Predictions of a model fitted to DFT for possibly hypothetical materials (not first-principles results):

crystal, symmetry, case, theory, result
monoclinic double perovskite Sr2CrSbO6, C2/m, -, ML-r2SCAN+U shifted to the HSE06 gap, photovoltaic efficiency limit of a 0.5 μm film from direct optical transitions 0.1 %
rhombohedral NbHSe2, R3m, -, ML-r2SCAN+rVV10, E_CB2 − E_CB1 0.68 eV
Cr5Pt, Pnma, -, ML-r2SCAN, interband ε_2 averaged over 800–2500 nm 35.0
AlN (11−20)–Cu3Au (111) interface, -, -, ML-r2SCAN+rVV10, metal–substrate distance 2.08 Å
tetragonal HgTeO4, P42/m, at 300 kelvin, ML-r2SCAN, median mean free path of heat carriers 21.3 nm
orthorhombic PrSnSi, Imma, -, ML-r2SCAN, B 67 GPa
hexagonal Fe7N3, P63mc, -, ML-r2SCAN, degree of transport spin polarisation 15 %
Ba2AgAl3As4, P-4m2, -, ML-r2SCAN, reflectance at 550 nm 36.4 %
rhombohedral SrMg2Ta6BeO12, R3m, -, ML-r2SCAN, mean polar LO phonon energy 60.0 meV
trigonal BaMnIrO6, P-31c, -, ML-r2SCAN+U, separation of the two highest valence bands in the VBM spin channel 0.007 eV
hexagonal Sr2MgAu3Pt4, P63/mmc, -, ML-r2SCAN, lowest principal unscreened plasma frequency 3.12 eV
orthorhombic Fe16Hf7SiO40, Pmm2, -, ML-r2SCAN0, calculated density 6.37 g/cc
trigonal Cd9Cu6Mo4IrO30, P3, -, ML-r2SCAN, ΔE to next CB (same spin) 0.04 eV
rhombohedral Cs2TcPa3O12, R-3m, -, ML-r2SCAN shifted to the HSE06 gap, real part of the refractive index for E ∥ c at 589 nm 2.37
rhombohedral La6PuO12, R-3, -, ML-r2SCAN, predicted minimum direct band gap 1.19 eV
tetragonal SrCu3O4, P4/mmm, -, ML-r2SCAN, product of electrical resistivity ρ and carrier mean free path λ 49.4 ×10⁻¹⁶ Ω m²